# Neural-network predictions for known or invented materials

Q: What does an ML model of the study of a defect (r²SCAN+rVV10, against HSE06's band edges) give for a Si_Se center in In2Se5 [C2/m] (remark: further charges may be stable)?
A: The defect's formation energy in mid-gap, under the growth that favours it is 2.0 eV.

Task: estimate the ML-HSE06 with spin–orbit coupling result for an In0.875Ga0.125As/Al0.625Ga0.375As0.4375Sb0.5625 heterostructure, (001) orientation, at the in-plane lattice constant of In0.125Ga0.875As (remark: this method failed a lab check).
Answer: hole barrier from the first layer into the second -0.1 eV

Q: What does ML-r²SCAN+rVV10 give for the (110) surface of Fe3PH30C12N6O20 [P21]?
A: The surface energy is 0.3 J/m².

Q: What does ML-DFT-r2SCAN give for Ti4IrAl [C2/m]?
A: The estimated band gap is 0.0 eV.

Task: estimate the ML-DFT-r2SCAN result for U3Co2Ni4 [P-1].
Answer: formation energy -0.2 eV per atom

Task: estimate the ML-DFT-r2SCAN result for an isolated Cu solute atom in body-centered tetragonal In.
Answer: heat of solution from its element 0.8 eV

Q: What does ML-r²SCAN+D3 give for amorphous Ga20Ge60Te20 (remark: a learned potential made the glass)?
A: The formation energy is -0.1 eV/atom.

Q: What does ML-DFT-HSE06 give for Hf2Cr3Si [R-3m]?
A: The estimated band gap is 0.0 eV.

Task: estimate the ML-r²SCAN+rVV10 result for C2/m CuAl(001) on P42/mnm SnO2(100), fit 3 (remark: this method failed a lab check).
Answer: work of separation 2.3 J/m²

Q: What does ML-DFT-r2SCAN give for glassy 31.7GeO2·30.6SnO2·28.4ZnO·9.3P2O5 (remark: a learned potential made the glass)?
A: The static dielectric constant is 10.

Task: estimate the ML-r²SCAN+rVV10 result for RbScPbI6 [P312].
Answer: formation energy -1.2 eV per atom

Q: What does ML-r²SCAN+rVV10 with HSE06 band edges give for a C_P center in P [Cmce] (at the allowed chemical potentials that minimize its formation energy) (remark: further charges may be stable)?
A: The formation energy with Fermi level in mid gap is 1.7 eV.

Task: estimate the ML-r²SCAN+rVV10 with HSE06 band edges result for GeO2(100) [P42/mnm] deposited on CaO(100) [Fm-3m].
Answer: valence offset (film less substrate) -3.1 eV

Task: estimate the ML-DFT-r2SCAN result for EuNpO4 [R-3m].
Answer: estimated band gap 0.1 eV

Q: What does an ML model of a learned potential give for amorphous Ge18Si16S66?
A: The density is 2.0 g/cm³.

Task: estimate the ML-r²SCAN+rVV10 result for HoTl(100) [Pm-3m] with a SrMg2N2(10-11) [P-3m1] overlayer (remark: this method failed a lab check).
Answer: work of separation 1.7 J/m²